Surrogate-model predictions

## orthorhombic perovskite-structured NaTaO3(001)/Nb(110) interface
estimated r²SCAN+rVV10 results
remark: this method failed a lab check: a work of adhesion's change between two substrates
ideal work of separation: 1.9 J/m²

## hexagonal Mg(0001) grown on trigonal Rb2PtC2(10-10)
estimated r²SCAN+rVV10 results
remark: this method failed a lab check: work of separation
ideal work of separation: 0.24 J/m²

## rhombohedral Ni3Se2(10-11) grown on monoclinic ZrSe3(001)
estimated r²SCAN+rVV10 results
remark: this method failed a lab check: work of separation
ideal work of separation: 0.38 J/m²

## orthorhombic SrHfO3(010) grown on tetragonal InPS4(100)
estimated r²SCAN+rVV10 results
ideal work of separation: 0.39 J/m²

## tetragonal SnO2(110) grown on trigonal SnSe2(0001)
estimated r²SCAN+rVV10 results
ideal work of separation: 0.31 J/m²

## tetragonal HfH2(101) grown on hexagonal BN(0001)
estimated r²SCAN+rVV10 results
remark: this method failed a lab check: work of separation
ideal work of separation: 0.34 J/m²

## body-centered cubic K(100) grown on trigonal SnS2(0001)
estimated r²SCAN+rVV10 results
remark: this method failed a lab check: work of separation
ideal work of separation: 0.96 J/m²

## full-Heusler Co2MnSn(111) grown on Cu3Au-type HfIr3(111)
estimated r²SCAN+rVV10 results
ideal work of separation: 4.67 J/m²

## Fm-3m TaN(100) on R-3c Ni3C(10-14)
estimated r²SCAN+rVV10 results
ideal work of separation: 3.55 J/m²

## P213 RhSi(110) on Fm-3m Pd(100)
estimated r²SCAN+rVV10 results
ideal work of separation: 3.96 J/m²

## wolframite-structured ZnWO4(010)/Os(0001) interface
estimated r²SCAN+rVV10 results
remark: this method failed a lab check: a work of adhesion's change between two substrates
ideal work of separation: 1.25 J/m²

## tetragonal Hf3Si2(110) grown on orthorhombic Cu2SnTe3(010)
estimated r²SCAN+rVV10 results
ideal work of separation: 2.57 J/m²